Output of a DFT surrogate

We ran ML-r2SCAN meta-GGA on CoSi2Ag2 (001) (I4/mmm, tetragonal) and found that its vacuum work function is 4.11 eV.
When a-SiO2/(Ac,Nb)Ox/a-HfO2 (Ac:Nb = 75:25 in the interlayer) is calculated with ML-r2SCAN meta-GGA (remark: a learned potential made the glass; this method failed a lab check; the HfO2 is largely crystalline), the ΔVth is -0.502 V.
We ran ML-r2SCAN meta-GGA on YZrRh2 (P4/mmm, tetragonal) and found that its shear modulus of elasticity is 35.3 GPa.
We ran ML-r2SCAN meta-GGA on Si/V site exchange in BaSiV2O8 (P-3m1, trigonal) (charge: 0) and found that its formation energy of a close antisite pair is 1.59 eV.
We ran ML-r2SCAN meta-GGA on the (100) surface of ZnMg2Se2S (Imm2) and found that its ionization energy is 6.42 eV.
When PbCoPaO5 (C2/c, monoclinic) is calculated with ML-r2SCAN+U, the hole mass is 2.68 m0.
When BeInAsTe (P3m1) (temperature: 300) is calculated with ML-r2SCAN+rVV10, the average lattice thermal conductivity κL at room temperature without isotope scattering (Boltzmann transport equation, r2SCAN) is 18.5 W/m·K.
When kesterite-type CZGSe is calculated with ML-r2SCAN meta-GGA, the high-frequency dielectric constant is 11.7.
We ran ML-r2SCAN meta-GGA on amorphous Al53Ga47 oxide (remark: a learned potential made the glass) and found that its dielectric constant κ (static) is 9.9.
We ran ML-r2SCAN with hybrid band edges on amorphous Hf2Ta2O9 deposited on GaN (remark: a learned potential made the glass; this method failed a lab check) and found that its conduction band discontinuity (insulator relative to the semiconductor) is 1.54 eV.
We ran ML-r2SCAN+rVV10 on a-Zr50Se24As17Sb9 (remark: a learned potential made the glass) and found that its density is 6.15 g/cm³.
We ran ML-r2SCAN meta-GGA on HfRhCu (I4/m, tetragonal) and found that its estimated band gap is 0.00 eV.
We ran ML-r2SCAN+rVV10 on the Pt_Sc + Sc_Pt antisite pair in Sc2NiPt (Fm-3m, cubic) (charge: 0) and found that its formation energy of a close antisite pair is 2.97 eV.
When a crystalline TaTiN2 gate electrode on amorphous HfO2, with 2 interfacial O atoms per nm² is calculated with ML-r2SCAN meta-GGA (remark: a learned potential made the glass), the work per unit area to separate the interface without relaxation is 3.55 J/m².
When C on Sb's site in InSb (P63mc) is calculated with ML-HSE06 hybrid DFT (remark: further charges may be stable), the ε(0/1-) − Ev is 0.03 eV.
We ran ML-r2SCAN with HSE06 band edges on Fe on N's site in Mg3WN4 (Pmn21) (remark: further charges may be stable) and found that its ε(0/1-) − Ev is 3.46 eV.
We ran an ML model of the study of adsorption in HSE06 (starting from r2SCAN's structures) on Sr2NiPt4Sn3 (001) (P-4m2, tetragonal) and found that its E_ads(H) from HSE06 is -0.36 eV.
We ran ML-HSE06 with spin-orbit coupling where it matters on Mg3Zn2Cd3Hg2Se10 (Imm2, orthorhombic) (carriers: both) and found that its electron effective mass m* is 0.141 m0.
We ran ML-HSE06 hybrid DFT on interstitial H in AgInTeS (Cc) (remark: further charges may be stable) and found that its ε(1+/0) − Ev is 1.16 eV.
When C_O in ScVO2(SeO3)2 (P21/c, monoclinic) is calculated with ML-r2SCAN with HSE06 band edges (remark: further charges may be stable), the ε(1+/0) − Ev is 2.23 eV.
When Ti migration by the interstitial mechanism in LaTiTaN4 (P21/c) (charge: 2, path: the easiest) is calculated with ML-r2SCAN on a learned potential's paths, the activation barrier for hopping is 1.43 eV.
When Cl_O in Rh2O3(II)-type gallium(III) oxide is calculated with ML-HSE06 hybrid DFT (remark: further charges may be stable), the ε(1+/0) − Ev is 4.35 eV.
We ran ML-r2SCAN meta-GGA on Ta3Cr8In (11-23) (P3m1, trigonal) and found that its DFT-r2SCAN adsorption energy of atomic oxygen is -2.92 eV.
We ran ML-HSE06 hybrid DFT on Sr15BaSn16O48 (I-42m, tetragonal) and found that its enthalpy of formation is -2.24 eV/atom.
We ran ML-r2SCAN+rVV10 with HSE06 band edges on KAlF4(001) (P4/mbm) deposited on HfO2(001) (P42/nmc) and found that its valence band discontinuity ΔEv (positive if higher in the film) is 1.06 eV.
We ran ML-r2SCAN+U on Mn4ZnIn3F15 (P-42c) and found that its hole mass is 8.6 m0.
When BaRuAl6 (P4/mmm) is calculated with ML-r2SCAN meta-GGA, the enthalpy of formation is -0.33 eV/atom.
When the (103) surface of Ba2CdF6 (I4/mmm) is calculated with ML-r2SCAN+rVV10, the ionization energy is 7.58 eV.
When Sr4YScP2O12 (C2/m, monoclinic) is calculated with ML-TASK, the estimated band gap is 5.64 eV.
When amorphous Si24Ge13S63 is calculated with ML-r2SCAN+D3 (remark: a learned potential made the glass), the energy of formation (E_form) is -0.50 eV/atom.
When an AcH2(111) (Fm-3m)/SrTe(100) (Fm-3m) junction is calculated with ML-r2SCAN+rVV10 (remark: this method failed a lab check), the ideal work of separation (W_sep) is 0.56 J/m².
When MnFeIn2O6 (R3m, rhombohedral) is calculated with ML-r2SCAN+U (remark: without LO-TO splitting), the top zone-centre optical mode is 676 cm-1.